Crystal	Method	Remark	Schottky barrier to the conduction band [eV]
MoSSe monolayer (S side down)/TiSe₂ interface	ML-r²SCAN+rVV10 with HSE06 band edges	this method failed a lab check	1.03
InSe monolayer/TaN(110) interface	ML-r²SCAN+rVV10 with HSE06 band edges	this method failed a lab check	0.99
WS₂ monolayer/Hf(101̄0) interface	ML-r²SCAN+rVV10 with HSE06 band edges	this method failed a lab check	0.84
WS₂ monolayer/Bi(0001) interface	ML-r²SCAN+rVV10 with HSE06 band edges	this method failed a lab check	0.31